| compound | symmetry | method | remark | estimated band-gap energy [eV] |
|---|---|---|---|---|
| F6LiTlZr | P-31c, No. 163 | ML-HSE06 hybrid DFT | - | 6.5 |
| Al2CaO6Si | Cc, No. 9 | ML-GW (G0W0@r2SCAN) | - | 8.3 |
| Gd2Cu2O5 | C2/m | ML-HSE06 hybrid DFT | - | 3.0 |
| C7H10OS4Si | Pm | ML-DD-RSH-CAM with spin-orbit coupling | - | 5.5 |
| O8Sb2VY | I-4m2, No. 119 | ML-HSE06 hybrid DFT | - | 2.8 |
| Cs2Na4Sn3Se2S8 | C2/c | ML-HSE06 hybrid DFT | - | 2.8 |
| Bi3InMg2Pt2Rh2 | P31m, No. 157 | ML-HSE06 hybrid DFT | - | 0.0 |
| C10H10Cl4I2N2O2U | C2/m, No. 12 | ML-HSE06 hybrid DFT | - | 3.5 |
| Ag2K3P2Rb | Pm, No. 6 | ML-HSE06 hybrid DFT | - | 1.8 |
| AlNS2Zn2 | Imm2, No. 44 | ML-HSE06 hybrid DFT | - | 3.2 |
| Pm2Sb2Sc2Se9 | C2/c, No. 15 | ML-HSE06+D3 | 4f levels left out | 1.6 |
| In2O7W2 | P-1, No. 2 | ML-DD-r2SCANH with spin-orbit coupling | - | 2.4 |